All values below are estimates from a machine-learned model of what the named method would give, not calculations or measurements. Some random noise has been added.

The short answer is that the estimated r2SCAN+rVV10 work of separation (relaxed separated slabs minus the joined interface, per unit area, with the impurity on its preferred side) for a layer of TiAl(101) on a substrate of olivine-type BeAl2O4(101) with 0.44 ML of O sandwiched between them (remark: this method failed a lab check: a work of adhesion's change between two substrates) is 2.0 J/m2.
Entry for Sn(100) bonded to Al-ended V2AlC(0001) (211 MAX structure) with Si at 2.6 atoms per nm² in between (remark: not checked against measurements): estimated r2SCAN relaxed work of separation = 1.1 J/m2.
Estimated work of separation for the Fe(110)/Co-ended CoSi(111) (FeSi structure) interface with 10.6 atoms/nm² of N (remark: this method has passed no lab check, and failed one on pairs that react) (estimated r2SCAN+rVV10): 2.0 J/m².
In the case of CoAl(110)/WSi-ended W5Si3(110) (W5Si3 structure) with 8.2 atoms/nm² of Cl between film and substrate (remark: this method has passed no lab check, and failed one on pairs that react), the relaxed interfacial work of separation from estimated r2SCAN+rVV10 is 0.5 J/m².
In this work, the relaxed separation energy per unit area for a layer of Ag(111) on a substrate of TiSi2(001) (C49 structure) with 2/3 ML of P sandwiched between them (remark: not checked against measurements) at the estimated r2SCAN level is 0.7 J/m².
Within the estimated r2SCAN+rVV10 approximation, the relaxed separation work (lower of the values for leaving the impurity on the film or on the substrate) for a film of Sn(100) on Mo2B(101) (CuAl2 structure) with 12.4 atoms/nm² of Mn at the interface (remark: this method has passed no lab check, and failed one on pairs that react) takes the value 3.41 J/m2.
System: the Mo(110)/berlinite-type AlPO4(10-12) stack with 8.9 Al atoms per square nanometre between the layers (remark: this method failed a lab check: a work of adhesion's change between two substrates); functional: estimated r2SCAN+rVV10; work of separation after relaxation: about 1.53 J/m2.
The short answer is that the estimated r2SCAN work of separation after relaxation for Pt(001)/GaPO4(01-12) (berlinite structure) with H at a dose of 1.3e15 cm^-2 between film and substrate (remark: not checked against measurements) is 0.3 J/m².
The estimated r2SCAN number for the relaxed separation energy per unit area of Sr(111) bonded to Al-ended 211 MAX-type V2AlC(0001) with C at a dose of 3.5e14 cm^-2 in between (remark: not checked against measurements) is 1.5 J/m2.
